Estimates for ideal, clean interfaces

Calculations on Nb3S4(10-10) [P63/m] deposited on CuBr(110) [F-43m] with estimated r2SCAN+rVV10 (remark: this method failed a lab check: work of separation) yield a work of separation (WoS) of 1 J/m².
Calculations on Fm-3m Mg2Ge(111) on Cmcm KCuO2(010) with estimated r2SCAN+rVV10 yield a work of separation (WoS) of 0.8 J/m².
With estimated r2SCAN+rVV10, we obtain for ScAs(100) [Fm-3m] deposited on LuPd(100) [Pm-3m] a work of separation (WoS) of 2 J/m².
Calculations on ZnS(10-10) [P63mc] [4H polytype] deposited on SrZnO2(100) [Pnma] with estimated r2SCAN+rVV10 yield a work of separation (WoS) of 0.7 J/m².
With estimated r2SCAN+rVV10, we obtain for TiB2(10-12) [P6/mmm] deposited on Cu2SnTe3(010) [Imm2] a work of separation (WoS) of 2.4 J/m².
With estimated r2SCAN+rVV10, we obtain for P-3m1 HfTe2(0001) on P-3m1 Ag2BaS2(10-11) (remark: this method failed a lab check: work of separation) a work of separation (WoS) of 0.4 J/m².
Calculations on Pt(110) [Fm-3m] deposited on Rb2PtCl6(100) [Fm-3m] with estimated r2SCAN+rVV10 (remark: this method failed a lab check: work of separation) yield a work of separation (WoS) of 0.5 J/m².
With estimated r2SCAN+rVV10, we obtain for Nb5Se4(100) [I4/m] deposited on Cr3C(001) [Pnma] a work of separation (WoS) of 2.2 J/m².
With estimated r2SCAN+rVV10, we obtain for Ni2In3(10-10) [P-3m1] deposited on Ga2Te5(100) [I4/m] (remark: this method failed a lab check: work of separation) a work of separation (WoS) of 1.1 J/m².
With estimated r2SCAN+rVV10, we obtain for Cmcm NiB(110) on P42/mnm MnF2(100) (remark: this method failed a lab check: work of separation) a work of separation (WoS) of 0.7 J/m².
Calculations on W2C(101) [Pbcn] deposited on MgSiAs2(100) [I-42d] with estimated r2SCAN+rVV10 (remark: this method failed a lab check: work of separation) yield a work of separation (WoS) of 3.2 J/m².
Calculations on WB2(0001) [P63/mmc] deposited on BiI3(0001) [R-3] with estimated r2SCAN+rVV10 (remark: this method failed a lab check: work of separation) yield a work of separation (WoS) of 1 J/m².